Values estimated by a neural network.

PuNpLi2S4 [#10] by ML-r²SCAN+rVV10 => orientation-averaged linear expansion coefficient α(300 K) 18.0 ppm/°C
CrFeCuAgO4 [#10] by ML-r²SCAN => orientation-averaged linear expansion coefficient α(300 K) 5.7 ppm/°C
Mg2TiGa [P4/mmm] by ML-r²SCAN, quasi-harmonic to first order => r²SCAN orientation-averaged coefficient of linear thermal expansion at 300 K 14.5 ppm/°C
MnO6 [#15] by ML-r²SCAN => orientation-averaged linear expansion coefficient α(300 K) 31.3 ppm/°C
BaSi2Ni8Ge8 [Pc] by ML-r²SCAN, quasi-harmonic to first order => r²SCAN orientation-averaged coefficient of linear thermal expansion at 300 K 12.7 ppm/°C
Ni6Nb3Te8Se4 [#15] by ML-r²SCAN => orientation-averaged linear expansion coefficient α(300 K) 12.6 ppm/°C
Hf7Sr2O16 [#148] by ML-r²SCAN => orientation-averaged linear expansion coefficient α(300 K) 7.0 ppm/°C
Ni2MnPu [#63] by ML-r²SCAN, quasi-harmonic to first order => r²SCAN orientation-averaged coefficient of linear thermal expansion at 300 K 13.5 ppm/°C
PtZn4O6 [#167] by ML-r²SCAN => orientation-averaged linear expansion coefficient α(300 K) 8.7 ppm/°C
Sn2AlMg5 [#140] by ML-r²SCAN => orientation-averaged linear expansion coefficient α(300 K) 20.3 ppm/°C
MoMn5C2N [#164] by ML-r²SCAN => orientation-averaged linear expansion coefficient α(300 K) 9.8 ppm/°C
Na2CaSnS4 [I-42m] by ML-r²SCAN => orientation-averaged linear expansion coefficient α(300 K) 23.0 ppm/°C
Pd2Ir2Zn11Pu [#157] by ML-r²SCAN, quasi-harmonic to first order => r²SCAN orientation-averaged coefficient of linear thermal expansion at 300 K 14.1 ppm/°C
ZnSm2BaO5 [#62] by ML-r²SCAN, quasi-harmonic to first order => r²SCAN orientation-averaged coefficient of linear thermal expansion at 300 K 11.5 ppm/°C
ZnCu2SiTe4 [#121] by ML-r²SCAN+rVV10, quasi-harmonic to first order => r²SCAN orientation-averaged coefficient of linear thermal expansion at 300 K 9.2 ppm/°C
Al5Rh3Mg [#20] by ML-r²SCAN, quasi-harmonic to first order => r²SCAN orientation-averaged coefficient of linear thermal expansion at 300 K 9.2 ppm/°C